crystal & symmetry & functional & high-frequency dielectric constant ε∞ \\
\hline
SnCl2 & Pnma & ML-r2SCAN and r2SCAN+rVV10 & 4.69 \\